Estimates, from a fitted model

Columns: ML-estimated C_11 [GPa]; ML-estimated formation enthalpy [eV/atom]
Yb3Au2 (P4/mbm) is 75 -0.72
CeZn3As3 is 122 -0.66
CdPd3S4 is 143 -0.45
Cs2PbBr6 is 17.9 -1.37
YBe13 is 304 -0.18
Hf0.81Fe0.19O1.909 is 309 -3.42
B12C is 489 -0.07
Na0.08Rb1.92O is 54 -1.19
Mn2.43Pt0.4465Ir0.0235Ca0.12Al1.98Si3O12 is 319 -2.87
Rb2SeF6 is 28.5 -2.33
TeSe2 is 27.6 -0.03
ZnGa is 105 -0.06
CrSNi is 160 -0.56
Ho2H2O7 is 182 -2.09
Nb0.7Mo0.3 (Im-3m) is 307 -0.09
MoNbYb (Im-3m) is 174 -0.03
SiRh3 is 349 -0.55
CaAlCoO4 is 246 -2.68
Sr2Ni3H2Cl8 is 48.5 -1.49
MnCu2P is 160 -0.24
Tl3PO3 is 47.1 -1.41
CeSi2Se5S is 54 -1.09
BGe is 223 0.04
CeMg5Rh is 90 -0.31
ZrMo0.03W1.97O8 (P2_13) is 139 -2.60
Ti2S5 is 113 -1.35
LuNi2B2N is 319 -0.77
ScCoO3 is 389 -2.59
Ir0.9977Ni0.0023 is 579 0.01
Mo4C7W3 is 687 -0.22
Al0.06Ba2.99Fe1.94Mg0.01O12Si3 is 152 -2.97
Al3Ga4P7 is 145 -0.64